Calculated results with some random noise added

* HfO<sub>2</sub> (hafnia) (space group Pca2<sub>1</sub>, #29), Ti<sub>Hf</sub>-Al<sub>Hf</sub> complex: approximate HSE06 (remark: Al_Hf–Ti_Hf(-8) may not be converged; some electrons of Al_Hf–Ti_Hf(-8) may be the host's own) binding energy of the complex for Al<sub>Hf</sub><sup>-</sup> + Ti<sub>Hf</sub><sup>2-</sup> + 5 e⁻ ⇌ (Al<sub>Hf</sub>-Ti<sub>Hf</sub>)<sup>8-</sup> (positive = bound) 0.48 eV
* sapphire (aluminum oxide), Ca<sub>Al</sub>-Ca<sub>Al</sub> complex: approximate HSE06 (remark: the host may rearrange around Ca_Al–Ca_Al(+2)) binding energy of the complex for Ca<sub>Al</sub><sup>+</sup> + Ca<sub>Al</sub><sup>+</sup> ⇌ (Ca<sub>Al</sub>-Ca<sub>Al</sub>)<sup>2+</sup> (positive = bound) 0.44 eV
* wurtzite AlN (space group P63mc), Hf on Al's site next to Li on Al's site: approximate HSE06 binding energy of the complex for neutral pair from neutral constituents (positive = bound) 4.55 eV
* Si (silicon), O<sub>i</sub>-O<sub>i</sub> complex: approximate HSE06 binding energy of the complex for O<sub>i</sub><sup>0</sup> + O<sub>i</sub><sup>0</sup> ⇌ (O<sub>i</sub>-O<sub>i</sub>)<sup>0</sup> (positive = bound) 0.37 eV
* wurtzite GaN (space group P63mc), C on Ga's site next to F on N's site: approximate HSE06 binding energy of the complex for C<sub>Ga</sub><sup>+</sup> + F<sub>N</sub><sup>0</sup> + e⁻ ⇌ (C<sub>Ga</sub>-F<sub>N</sub>)<sup>0</sup> (positive = bound) 1.29 eV
* ordered Hf<sub>0.5</sub>Zr<sub>0.5</sub>O<sub>2</sub> (space group Pc, #7), H<sub>i</sub>-V<sub>Zr</sub> complex, alloy in an ordered configuration: approximate HSE06 (remark: the host may rearrange around v_Zr–H_i(+2); a lower state of v_Zr–H_i(+2) may be missing; v_Zr(0) can rearrange into a lower defect; the host may rearrange around v_Zr(0); v_Zr can rearrange into a lower defect) binding energy of the complex for V<sub>Zr</sub><sup>0</sup> + H<sub>i</sub><sup>+</sup> + h⁺ ⇌ (V<sub>Zr</sub>-H<sub>i</sub>)<sup>2+</sup> (positive = bound) 2.06 eV
* diamond-cubic Ge (space group Fd-3m), Sb on Ge's site next to interstitial H: approximate HSE06 binding energy of the complex for Sb<sub>Ge</sub><sup>+</sup> + H<sub>i</sub><sup>-</sup> ⇌ (Sb<sub>Ge</sub>-H<sub>i</sub>)<sup>0</sup> (positive = bound) 0.82 eV
* 4H-silicon carbide, C<sub>i</sub>-Ti<sub>Si</sub> complex: approximate HSE06 binding energy of the complex for Ti<sub>Si</sub><sup>0</sup> + C<sub>i</sub><sup>2-</sup> ⇌ (Ti<sub>Si</sub>-C<sub>i</sub>)<sup>2-</sup> (positive = bound) 2.11 eV